At the ML-DD-RSH-CAM with spin-orbit coupling level, the radium strontium scandium oxide Ra2SrSc2O6 (space group C2/m) shows a predicted bandgap energy of 5.78 eV.
According to ML-r²SCAN+rVV10, P63/mmc MnAs(10-10) on F-43m GaAs(110) (remark: this method failed a lab check) has a work of interfacial separation of 1.16 J/m^2.
According to ML-HSE06+SOC, ZnS0.5625Te0.4375/ZnSe0.9375Te0.0625 on InP(001) (remark: this method failed a lab check) has a ΔEv (ZnS0.5625Te0.4375 relative to ZnSe0.9375Te0.0625) of 0.22 eV.
At the ML-HSE06 level, the tantalum niobium selenide Ta3Nb3Se8 (space group P6_3mc) shows a predicted bandgap energy of 0.00 eV.
According to ML-r2SCAN, ScAl4B9C10S (space group P2_1) has a shear modulus G of 112 GPa.
At the ML-r²SCAN+rVV10 with HSE06 band edges level, a ZrGe2(010) [Cmcm]/SrZrO3(100) [Pm-3m] Schottky contact (remark: this method failed a lab check) shows an electron Schottky barrier of 1.06 eV.
According to ML-r2SCAN, the (10-10) face of Y2O2(CN2) (space group P-3m1) (from the bulk band edges) has an ionization energy of 6.02 eV.
At the ML-r²SCAN+rVV10 level, K3Li3As2 (space group R-3m) shows an electron effective mass of 0.223 m_0.
At the ML-r²SCAN+rVV10 level, the gold platinum antimonide AuPt2Sb2 (space group R-3m) shows a shear modulus G of 25.2 GPa.
According to ML-r²SCAN+rVV10, monolayer WSi2N4 on NbC(100) has a work per unit area to rigidly separate the interface of 0.43 J/m^2.
At the ML-r²SCAN+rVV10 level, Pt3Sn(111) deposited on NaCl(001) (remark: this method failed a lab check) shows a work of separation (WoS) of 0.42 J/m^2.
According to ML-r²SCAN+rVV10 with HSE06 band edges, monolayer InSe on Ti3C2Cl2 (remark: this method failed a lab check) has an electron Schottky barrier of 0.56 eV.
According to ML-r²SCAN+rVV10, CoAl(110) deposited on CaMoO4(112) (remark: this method failed a lab check) has a work of separation (WoS) of 0.89 J/m^2.
According to ML-r2SCAN, amorphous Fe61Si21B14W4 (remark: a learned potential made the glass) has an energy of formation ΔEf of -0.04 eV atom⁻¹.
At the ML-HSE06+SOC level, the InAsP (81.25% P)/ZnMgSe (37.5% Zn) heterojunction on a (001) InP substrate (remark: this method failed a lab check) shows a ΔEc (Zn0.375Mg0.625Se relative to InAs0.1875P0.8125) of 0.67 eV.
According to an ML model of a dielectric-dependent hybrid+SOC, La0.5Y0.5ScO3/Sr0.5Pb0.5TiO3 on SrTiO3(001) (remark: this method failed a lab check) has a ΔEc (Sr0.5Pb0.5TiO3 relative to La0.5Y0.5ScO3) of -2.83 eV.
According to ML-r²SCAN+rVV10 with HSE06 band edges, monolayer PbI2 on VSe2 (remark: this method failed a lab check) has an electron Schottky barrier of 0.95 eV.
According to ML-r2SCAN, YTaO4 (space group Pnc2) (remark: without LO-TO splitting) has a highest Γ-point phonon frequency of 833 cm⁻¹.
According to ML-r²SCAN+rVV10 with HSE06 band edges, Pb(110)/1L GaTe (remark: this method failed a lab check) has an electron Schottky barrier of 0.43 eV.
At the ML-r2SCAN level, B35Co33Al22W10 amorphous alloy (remark: a learned potential made the glass; the modulus is about 15% above a fully relaxed glass's) shows a Young's modulus (Y) of 210 GPa.
According to ML-r2SCAN, amorphous Si62Al18B12Ca8 oxide (remark: a learned potential made the glass) has a static dielectric constant of 4.93.
According to an ML model of a learned potential, a-Te65Ga30As5 has a mass density of 5.23 g/cm^3.
At the ML-r²SCAN+rVV10 with HSE06 band edges level, Fm-3m BaSe(100) on R-3m SrNiF6(11-20) shows a ΔEv (BaSe relative to SrNiF6) of 3.17 eV.
At the ML-r²SCAN+rVV10 with HSE06 band edges level, a silicon dopant on an oxygen site in C2H5NaO6P2Zn (space group P2_1/c) (remark: further charges may be stable) shows a trap level Et − Ev (1+/0) of 2.58 eV.